Surrogate-model predictions

Se on C's site next to interstitial F in diamond was studied in ML-estimated HSE06 (remark: shallow levels aren't counted), where its +1/0 thermodynamic level (from VBM) equals 3.57 eV.

An extra Cl atom between lattice sites with a single Be atom replacing Ga as its nearest neighbour in zinc-blende GaAs (F-43m) was studied in ML-predicted HSE06, where its binding energy for E_F pinned at the conduction band's bottom equals 0 eV.

The Ni_i defect directly beside Ba substituting for Hf in HfSiO4 (I41/amd) was studied in ML-predicted HSE06, where its binding energy of the pair in charge state 0 equals 2.34 eV.

Interstitial Re carrying total charge +1 in LaAlO3 (rhombohedral) was studied in ML-HSE06, where its energy barrier for diffusion (excluding formation) equals 2.07 eV.